Estimated by a model fitted to DFT

ML-predicted r2SCAN+rVV10 predicts that a rhombohedral Ni₃C(011̄2)/rhombohedral MgAl₂Se₄(0001) junction (remark: this method failed a lab check: work of separation) has a work of separation of 1 J/m².
ML-predicted r2SCAN+rVV10 gives a hexagonal Zr₅Si₃(101̄1)/tetragonal Ta₂Ni(101) junction a work of separation of 4.3 J/m².
ML-predicted r2SCAN+rVV10 predicts that Al(111) on Ti2N(101) (anti-rutile structure) (remark: this method has passed no lab check, and failed one on pairs that react) has a work of separation of 2.7 J/m².
ML-predicted r2SCAN+rVV10 predicts that a rhombohedral Ti₅Al₂C₃(0001)/tetragonal CuGaS₂(101) junction (remark: this method failed a lab check: work of separation) has a work of separation of 3.2 J/m².
ML-predicted r2SCAN+rVV10 gives a film of Sb(0001) on LaScO₃(100) (remark: this method failed a lab check: a work of adhesion's change between two substrates) a work of separation of 0.4 J/m².
ML-predicted r2SCAN+rVV10 gives a TiSi2-type RuAl₂(001)/orthorhombic BaMgF₄(010) junction a work of separation of 0.5 J/m².
ML-predicted r2SCAN+rVV10 predicts that a cubic NbC(100)/tetragonal ZnSnP₂(110) junction (remark: this method failed a lab check: work of separation) has a work of separation of 1 J/m².
ML-predicted r2SCAN+rVV10 gives a film of Cu(001) on SrMoO₄(001) (remark: this method failed a lab check: a work of adhesion's change between two substrates) a work of separation of 0.7 J/m².
ML-predicted r2SCAN+rVV10 gives a hexagonal Ti(0001)/cubic HfO₂(111) junction (remark: this method failed a lab check: work of separation) a work of separation of 2.5 J/m².
ML-predicted r2SCAN+rVV10 predicts that a cubic Li₂S(110)/cubic SrTiO₃(110) junction has a work of separation of 1.3 J/m².
ML-predicted r2SCAN+rVV10 predicts that a tetragonal Ni₃P(110)/cubic AlSb(100) junction (remark: this method failed a lab check: work of separation) has a work of separation of 1.8 J/m².
ML-predicted r2SCAN+rVV10 gives a film of Zr(0001) on HfSiO₄(101) (remark: this method failed a lab check: a work of adhesion's change between two substrates) a work of separation of 2.2 J/m².